Estimates from a network trained on simulations for possibly hypothetical materials (not simulated directly).

With ML-HSE06, we obtain for a (1̄11)-oriented AlCr₂InO₆ surface (P1) (from the bulk band edges) an ionization potential of 7.1 eV.
With ML-HSE06, we obtain for a (311̄)-oriented O₈Si₃Sr₂ surface (C2/m) (from the bulk band edges) an ionization potential of 7.1 eV.
Calculations on a (210)-oriented O₁₁V₂W₂ surface (Pnma) (from the bulk band edges) with ML-HSE06 yield an ionization potential of 9.6 eV.
With ML-HSE06, we obtain for a (010)-oriented Cu₂Na₂S₄Th surface (C2/m) (from the bulk band edges) an ionization potential of 4.7 eV.
Calculations on a (310)-oriented MgO₅Sr₄ surface (I4/m) (from the bulk band edges) with ML-r²SCAN yield an ionization potential of 3.8 eV.
With ML-r2SCAN+rVV10, we obtain for a (112̄)-oriented Au₂HfTe₃ surface (C2/m) (from the bulk band edges) an ionization potential of 4.8 eV.
Calculations on a (101)-oriented CoH₅Li₂ surface (P4/nmm) (from the bulk band edges) with ML-r²SCAN yield an ionization potential of 4.5 eV.
Calculations on a (102̄)-oriented Ba₅Ga₆O₁₄ surface (P2₁/c) (from the bulk band edges) with ML-HSE06 yield an ionization potential of 5.8 eV.
With ML-r2SCAN+rVV10, we obtain for a (001)-oriented SSe₅ surface (C2) (from the bulk band edges) an ionization potential of 5.1 eV.
Calculations on a (010)-oriented Hf₃O₃P₂ surface (Cm) (from the bulk band edges) with ML-r²SCAN yield an ionization potential of 4.9 eV.
With ML-r²SCAN, we obtain for a (101)-oriented C₂O₆RbSm surface (C2/c) (from the bulk band edges) (remark: 4f levels left out) an ionization potential of 6.6 eV.
Calculations on a (101)-oriented BaHf₂La₂NiO₉ surface (I4/mcm) (from the bulk band edges) with ML-r²SCAN yield an ionization potential of 4.9 eV.